Estimated by a model fitted to DFT

3C-SiC, Cl-vacancy pair (Cl$_{C}$–V$_{Si}$)
functional: estimated HSE06
association energy (energy cost of separating the pair) for (Cl$_{C}$–V$_{Si}$)$^{0}$ from Cl$_{C}^{+}$ + V$_{Si}^{-}$: 5.05 eV

orthorhombic HfO$_2$ in Pca2$_1$, no. 29, Sc-Cr pair (Sc$_{Hf}$–Cr$_{i}$)
functional: ML-estimated HSE06
remark: shallow levels aren't counted
(2-/3-) CTL above the VBM: 5.52 eV